Estimates, from a fitted model

Each compound, then its ML-estimated band gap [eV]
CaLa1.85Dy0.15S4 2.69
Sr<sub>3</sub>PrLu<sub>7</sub>O<sub>15</sub> (strontium praseodymium lutetium oxide) 5.23
RbPrIn<sub>4</sub>Se<sub>8</sub> (rubidium praseodymium indium selenide) 1.85
Li2ZnSi0.04Ge0.96S4 3.16
Gd<sub>2</sub>V<sub>0.5</sub>Si<sub>0.5</sub>CoO<sub>6</sub> 2.09
InSI 2.64
Cs4CuBi0.5Sb1.5Cl12 1.33
HoNaSe<sub>2</sub> (holmium sodium selenide) 3.11
SBr4 2.40
Ag<sub>4</sub>GeS<sub>4</sub> 1.95
SrSe<sub>0.3</sub>Te<sub>0.7</sub> 3.53
EuHfS<sub>3</sub> (europium hafnium sulfide) 1.22
CsSr4Ca2Cd4As7 1.04
Lu<sub>0.29</sub>Yb<sub>0.71</sub>VO<sub>4</sub> (lutetium ytterbium vanadium oxide) 3.68
NaLuGa<sub>4</sub>Se<sub>8</sub> (sodium lutetium gallium selenide) 2.50
NaNi3Sn2O6 2.10
K<sub>0.25</sub>Na<sub>0.75</sub>NO<sub>3</sub> 4.08
orthorhombic PbCl<sub>1.6</sub>Br<sub>0.4</sub> (Pnma, #62) 4.16
Cd<sub>0.82</sub>Hg<sub>0.18</sub>S (cadmium mercury sulfide) 1.87
Sr<sub>2</sub>CaMo<sub>0.9</sub>W<sub>0.1</sub>O<sub>6</sub> 2.75
Ga4PbS2.1Se4.9 2.48
K<sub>4</sub>Nd<sub>3</sub>Co<sub>5</sub>O<sub>13</sub> (potassium neodymium cobalt oxide) 1.47
ZrNa<sub>2</sub>SeO<sub>6</sub> 3.78
LiTe<sub>4</sub>TiAg<sub>3</sub> 1.36
Cs<sub>0.98</sub>Rb<sub>0.02</sub>CuS<sub>2</sub> (cesium rubidium copper sulfide) 1.63
Zn<sub>3</sub>HoS<sub>3</sub>F<sub>3</sub> 2.74
GaP<sub>0.6</sub>V<sub>2.4</sub>O<sub>9</sub> 2.69
Cs<sub>1.7</sub>Na<sub>0.3</sub>F<sub>2</sub> (cesium sodium fluoride) 9.36
LiZn<sub>0.75</sub>Mg<sub>0.25</sub>P (lithium zinc magnesium phosphide) 2.02
Ca4SiP4 1.68
La4BaCu6S10 2.01
CsAg<sub>5</sub>O<sub>3</sub> (cesium silver oxide) 1.70